Within ML-r2SCAN, C10H11BrO3 (Cc) is found to have an estimated band gap of 3.57 eV.